TaMoN/Si(111) Schottky contact
functional: ML-r2SCAN with HSE06 band edges
remark: this method failed a lab check
Schottky barrier Φn: 0.5 eV

Tm(SO3)F [No. 14], T = 300 K
functional: ML-r2SCAN
κ_lat without phonon-isotope scattering: 2.8 W m-1 K-1

monolayer ZrNCl on a TaSe2 electrode
functional: ML-r2SCAN+rVV10 with HSE06 band edges
remark: this method failed a lab check
Schottky barrier Φn: 1.0 eV

Nb9Mn2Ge8 [No. 62], niobium diffusion via vacancies, path: the easiest
functional: ML-r2SCAN on a learned potential's paths
migration energy barrier: 2.2 eV